Machine-learning estimates, not calculations

crystal, symmetry, case, method, result
ZnTe, No. 216, complex of Se substituting for Te and Cl substituting for Te, ML-estimated HSE06, binding energy for neutral pair from neutral constituents (positive if bound) 0.14 eV
beta-Ga2O3, No. 12, complex of Si substituting for Ga and Ca substituting for Ga, ML-predicted HSE06, binding energy for neutral pair from neutral constituents (positive if bound) 3.98 eV
HfO2, Pca21, Al on Hf's site next to interstitial O, ML-estimated HSE06, binding energy for (Al_Hf-O_i)^{••} from Al_Hf^{×} + O_i^{••} (positive if bound) 1.23 eV
4H-SiC, -, complex of Ti substituting for Si and In substituting for C, ML-HSE06, binding energy for (In_C-Ti_Si)^{×} from In_C^{×} + Ti_Si^{×} (positive if bound) 0.77 eV
corundum (Al2O3), -, complex of Sr substituting for Al and P substituting for Al, ML-predicted HSE06, binding energy for (P_Al-Sr_Al)′ from P_Al^{×} + Sr_Al′ (positive if bound) 0.49 eV
baddeleyite (ZrO2), -, complex of an interstitial F atom and a Zr vacancy, ML-estimated HSE06, binding energy for Fermi energy at the conduction band edge (positive if bound) 0.09 eV
HfZrO4, No. 7, "complex of an O vacancy and Ba substituting for Hf, chemically ordered alloy", ML-estimated HSE06, binding energy for neutral pair from neutral constituents (positive if bound) 6.87 eV
cubic Sc2O3, Ia-3, Cu on Sc's site next to N on O's site, ML-predicted HSE06, binding energy for neutral pair from neutral constituents (positive if bound) 2.04 eV